Values estimated by a neural network for real and hypothetical materials:

cubic As2S2Se (I2_13, #199) by ML-r2SCAN meta-GGA -> average electron effective mass 0.99 m_e